Estimates, from a fitted model

ML-estimated energy gap [eV]:
Nb9VO6.25Se18.75 is 0.71
Ga2Cu2GeS6 is 2.28
C0.92N0.08 is 2.10
Ga2Te0.3Se2.7 is 2.14
Cs2NiO2 (Immm, No. 71) is 2.64
AlN0.73P0.27 is 2.96
KVCu1.8Ag0.2Se4 is 1.17
Rb4Au6Se5 is 2.21